Surrogate-model predictions

Within estimated r²SCAN+rVV10, C49 ZrSi2(010) deposited on cubic Ir(100) is found to have a work per unit area to separate the interface into two free surfaces of 5.75 J/m^2.
B2 TbZn(110) deposited on orthorhombic VB(010) was studied in estimated r²SCAN+rVV10, where its work per unit area to separate the interface into two free surfaces equals 3.74 J/m^2.
cubic YIr2(111) deposited on cubic MgAg(100) was studied in estimated r²SCAN+rVV10, where its work per unit area to separate the interface into two free surfaces equals 2.77 J/m^2.
Within estimated r²SCAN+rVV10, hexagonal GaN(10-10) deposited on rhombohedral NdAlO3(10-11) is found to have a work per unit area to separate the interface into two free surfaces of 1.46 J/m^2.
Within estimated r²SCAN+rVV10, cubic YbHg(110) deposited on orthorhombic Ti9Se2(010) is found to have a work per unit area to separate the interface into two free surfaces of 1.9 J/m^2.
Within estimated r²SCAN+rVV10, monoclinic TaSe3(10-1) deposited on rhombohedral KErS2(0001) (remark: this method failed a lab check: work of separation) is found to have a work per unit area to separate the interface into two free surfaces of 0.34 J/m^2.
Rh(001) on Ti-ended TiB2(0001) (aluminium diboride structure) was studied in estimated r²SCAN+rVV10 (remark: this method has passed no lab check, and failed one on pairs that react), where its reversible work per unit area to separate the interface into two free surfaces equals 6.87 J/m^2.
rhombohedral Ni3Se2(10-11) deposited on cubic PdCu3(100) was studied in estimated r²SCAN+rVV10, where its work per unit area to separate the interface into two free surfaces equals 1.96 J/m^2.
Pa-3 CuS2(110) on P-43m Cu3TaSe4(110) was studied in estimated r²SCAN+rVV10 (remark: this method failed a lab check: work of separation), where its work per unit area to separate the interface into two free surfaces equals 0.89 J/m^2.
Fm-3m RbI(100) on Fm-3m BaF2(111) was studied in estimated r²SCAN+rVV10, where its work per unit area to separate the interface into two free surfaces equals 0.21 J/m^2.
Within estimated r²SCAN+rVV10, cubic Cu3Au(100) deposited on tetragonal MoSi2(001) is found to have a work per unit area to separate the interface into two free surfaces of 3.67 J/m^2.
Within estimated r²SCAN+rVV10, P63mc GaN(11-20) on I4/mmm Ba4Sb2O(001) is found to have a work per unit area to separate the interface into two free surfaces of 0.98 J/m^2.